1. tetragonal AlCo<sub>5</sub>Ga<sub>2</sub> (P4/mmm), (112) slab: ML-r2SCAN E<sub>vac</sub> − E<sub>F</sub> 4.77 eV